Fm-3m VN(100) on I4/mmm Rb2HgO2(001); ML-r2SCAN+rVV10 with HSE06 band edges (remark: this method failed a lab check); electron barrier 2.44 eV
Pm-3m YMg(110) on Pnma LaYO3(001); ML-r2SCAN+rVV10 with HSE06 band edges (remark: this method failed a lab check); electron barrier 2.03 eV